{"formula": "MgZnSnSe4", "sg": "I-4", "xc": "ML-r²SCAN+rVV10 shifted to the HSE06 gap", "direct-transition absorption onset at α = 10 × 10⁴ cm⁻¹ [eV]": 2.96}
{"formula": "monoclinic SrLiRbCl4", "sg": "No. 11", "xc": "ML-r²SCAN+rVV10 shifted to the HSE06 gap", "direct-transition absorption onset at α = 10 × 10⁴ cm⁻¹ [eV]": 7.50}
{"formula": "triclinic C14H8S2O8", "sg": "No. 2", "xc": "ML-r²SCAN+rVV10 shifted to the HSE06 gap", "direct-transition absorption onset at α = 10 × 10⁴ cm⁻¹ [eV]": 3.97}
{"formula": "monoclinic TiLi3F6", "sg": "No. 14", "xc": "ML-r²SCAN+U shifted to the HSE06 gap", "direct-transition absorption onset at α = 10 × 10⁴ cm⁻¹ [eV]": 8.20}
{"formula": "monoclinic WCsPtO6", "sg": "No. 15", "xc": "ML-r²SCAN shifted to the HSE06 gap", "direct-transition absorption onset at α = 10 × 10⁴ cm⁻¹ [eV]": 1.61}
{"formula": "K2ScNpO6", "sg": "Fm-3m", "xc": "ML-r²SCAN shifted to the HSE06 gap+SOC", "direct-transition absorption onset at α = 10 × 10⁴ cm⁻¹ [eV]": 3.78}
{"formula": "Ce2CuBC7N10", "sg": "P-1", "xc": "ML-r²SCAN shifted to the HSE06 gap", "direct-transition absorption onset at α = 10 × 10⁴ cm⁻¹ [eV]": 5.36}
{"formula": "orthorhombic Hf2CdCaO6", "sg": "No. 26", "xc": "ML-r²SCAN shifted to the HSE06 gap", "direct-transition absorption onset at α = 10 × 10⁴ cm⁻¹ [eV]": 5.81}
{"formula": "cubic SnNa2Cl6", "sg": "No. 225", "xc": "ML-r²SCAN+rVV10 shifted to the HSE06 gap", "direct-transition absorption onset at α = 10 × 10⁴ cm⁻¹ [eV]": 5.02}
{"formula": "orthorhombic DyNaSiO4", "sg": "No. 62", "xc": "ML-r²SCAN shifted to the HSE06 gap", "direct-transition absorption onset at α = 10 × 10⁴ cm⁻¹ [eV]": 7.50}
{"formula": "triclinic Bi2CsBr7", "sg": "No. 2", "xc": "ML-r²SCAN+rVV10 shifted to the HSE06 gap", "direct-transition absorption onset at α = 10 × 10⁴ cm⁻¹ [eV]": 3.83}
{"formula": "SrScInSe4", "sg": "P21/m", "xc": "ML-r²SCAN shifted to the HSE06 gap", "direct-transition absorption onset at α = 10 × 10⁴ cm⁻¹ [eV]": 2.97}